Surrogate-model predictions

1. rock-salt ThSe(100)/rock-salt LuN(100) junction: ML-predicted r2SCAN+rVV10 (remark: this method failed a lab check: work of separation) separation work 0.7 J/m²
2. orthorhombic YGe(001)/AlB2-type YSi2(10-11) junction: ML-predicted r2SCAN+rVV10 separation work 2.2 J/m²
3. bcc Li(100)/cubic RuGe(100) junction: ML-predicted r2SCAN+rVV10 (remark: this method failed a lab check: work of separation) separation work 2.3 J/m²
4. orthorhombic Ca3VN3(100)/rhombohedral MgPdF6(01-12) junction: ML-predicted r2SCAN+rVV10 separation work 4.9 J/m²